Output of a DFT surrogate for materials that may not exist (not simulated directly).

Formula & Symmetry & Functional & Daylight through a 10 nm film [%] \\
\hline
Sc$_{3}$IrPd$_{3}$Zn$_{2}$ & P-62m, no. 189 & ML-r2SCAN & 30.9 \\
La$_{4}$InO$_{4}$ & C2/m, no. 12 & ML-r2SCAN & 58.0 \\
NbRh$_{3}$Zn$_{2}$ & P4/mmm, no. 123 & ML-r2SCAN & 19.3 \\
SrPtZrS3 & P21/m & ML-r2SCAN & 52.7 \\
TiCuMo$_{2}$ & P4/mmm, no. 123 & ML-r2SCAN & 15.6 \\
Sc6SiGeO4 & P-6m2 & ML-r2SCAN & 34.3 \\
La2Ag4Nb5 & Immm & ML-r2SCAN & 21.0 \\
Mg10ZnIn6 & P-31m & ML-r2SCAN & 16.6 \\
Y$_{2}$In$_{9}$Sn & P4/mmm, no. 123 & ML-r2SCAN & 15.1 \\
ThZrGa$_{2}$ & R-3m, no. 166 & ML-r2SCAN & 22.1 \\
LaRhPdSn & P-3m1, no. 164 & ML-r2SCAN & 34.3 \\
ZrAl5Au2 & Pbam & ML-r2SCAN & 16.2 \\
Sr$_{4}$Zr$_{21}$Sc$_{3}$Ni & P-4m2, no. 115 & ML-r2SCAN & 24.4 \\
Pd$_{2}$MoAu & P4/mmm, no. 123 & ML-r2SCAN & 18.0 \\
CaLa$_{2}$Zn$_{4}$Si$_{4}$ & Immm, no. 71 & ML-r2SCAN & 23.1 \\
Mo$_{4}$Ir$_{3}$ & P6$_{3}$/m, no. 176 & ML-r2SCAN & 10.4 \\
SrY$_{5}$Mg$_{5}$Ta$_{2}$Al$_{4}$ & I4mm, no. 107 & ML-r2SCAN & 23.1 \\
La$_{12}$Te$_{6}$MoPtS$_{4}$ & P6$_{3}$mc, no. 186 & ML-r²SCAN+rVV10 & 60.1 \\
TaBeC$_{2}$ & Amm2, no. 38 & ML-r2SCAN & 36.0 \\
Ca2Ru3In2 & R-3m & ML-r2SCAN & 27.5 \\
Co21B6Se2 & Fm-3m & ML-r2SCAN & 21.0 \\
Sr$_{9}$In$_{11}$Sn$_{6}$AsPd$_{8}$ & Cmcm, no. 63 & ML-r2SCAN & 26.3 \\
ScCu8 & Pmma & ML-r2SCAN & 30.8 \\
TeAg2In7 & P42/mnm & ML-r2SCAN & 16.5 \\
Ca$_{3}$MgAu$_{3}$ & P6/mmm, no. 191 & ML-r2SCAN & 42.4 \\
Pd$_{8}$Au$_{2}$Ge & C2/m, no. 12 & ML-r2SCAN & 24.7 \\
Sb$_{3}$Au$_{4}$ & I4/mmm, no. 139 & ML-r2SCAN & 19.2 \\
LaCu$_{2}$Ga$_{3}$ & R-3m, no. 166 & ML-r2SCAN & 18.7 \\
Y$_{3}$Pd$_{7}$Zn$_{2}$ & P3m1, no. 156 & ML-r2SCAN & 25.6 \\
Br$_{4}$SiSbSe$_{2}$ & P2/m, no. 10 & ML-r²SCAN+rVV10 & 74.8 \\
CsCu$_{5}$AuP$_{2}$ & P4/nmm, no. 129 & ML-r2SCAN & 39.4 \\
HfNiRu$_{2}$ & P4/mmm, no. 123 & ML-r2SCAN & 19.6 \\